Neural-network predictions for possibly hypothetical materials (not calculations):

* Sc2Hf2O7 (space group Fd-3m): ML-r2SCAN Fröhlich coupling constant α for electrons 2.82
* KFeAs2S7 (space group C2): ML-r2SCAN c<sub>V</sub>(298 K) 0.528 kJ/(kg K)
* Cu<sub>2</sub>ReCl<sub>6</sub> (space group #163): ML-r²SCAN shifted to the HSE06 gap with spin–orbit coupling c-axis refractive index at 589 nm 2.53
* CaPd<sub>2</sub>TaAs (space group #107): ML-r2SCAN density of states at the Fermi level 0.505 per eV per atom